Machine-learning estimates, not calculations

Within ML-estimated HSE06, a complex of an extra H atom between lattice sites and one Li atom in place of a host Hf atom at nearest-neighbour separation in monoclinic HfO2 (P21/c) is found to have a stabilization energy of the pair in Li_Hf(0) + H_i(+1) → Li_Hf–H_i(+1) of 0.75 eV.